Neural-network predictions.

- amorphous Si70B25P5 oxide: ML-r2SCAN+rVV10 (remark: a learned potential made the glass) elastic modulus (E) 50.7 GPa
- melt-quenched amorphous W74Mo26: ML-DFT (r2SCAN) (remark: a learned potential made the glass; the modulus is about 15% above a fully relaxed glass's) elastic modulus (E) 218 GPa
- amorphous Zn44Te56: ML-r2SCAN+rVV10 (remark: a learned potential made the glass) elastic modulus (E) 34.7 GPa
- melt-quenched amorphous Co51Hf28B21: ML-DFT (r2SCAN) (remark: a learned potential made the glass; the modulus is about 15% above a fully relaxed glass's) elastic modulus (E) 163 GPa
- glassy Si53Sb3Se44: ML-r2SCAN+rVV10 (remark: a learned potential made the glass) elastic modulus (E) 36.0 GPa
- glassy 42ZnO·38TeO2·20SiO2: ML-r2SCAN+rVV10 (remark: a learned potential made the glass) elastic modulus (E) 57 GPa
- amorphous Co81Si19 oxide: ML-r2SCAN+rVV10 (remark: a learned potential made the glass) elastic modulus (E) 93 GPa
- glassy 34.2In2O3·32.5Ga2O3·33.3BaO: ML-r2SCAN+rVV10 (remark: a learned potential made the glass) elastic modulus (E) 80 GPa
- glassy 50SiO2·33.7HfO2·16.3Al2O3: ML-r2SCAN+rVV10 (remark: a learned potential made the glass) elastic modulus (E) 98 GPa
- glassy 77In2O3·23SiO2: ML-r2SCAN+rVV10 (remark: a learned potential made the glass) elastic modulus (E) 102 GPa
- amorphous Pt53Si26Hf21 oxynitride with 50% N: ML-r2SCAN+rVV10 (remark: a learned potential made the glass) elastic modulus (E) 125 GPa
- amorphous Ti64Ta36 oxide: ML-r2SCAN+rVV10 (remark: a learned potential made the glass) elastic modulus (E) 107 GPa
- glassy 83.2SnO2·8.1Ga2O3·8.6HfO2: ML-r2SCAN+rVV10 (remark: a learned potential made the glass) elastic modulus (E) 132 GPa
- amorphous Sb84La12Al4 oxynitride with 19% N: ML-r2SCAN+rVV10 (remark: a learned potential made the glass) elastic modulus (E) 58 GPa
- glassy 69.1SiO2·18.5La2O3·4.9K2O·7.4MgO: ML-r2SCAN+rVV10 (remark: a learned potential made the glass) elastic modulus (E) 68 GPa
- glassy Ge21Sb31Se48: ML-r2SCAN+rVV10 (remark: a learned potential made the glass) elastic modulus (E) 24.0 GPa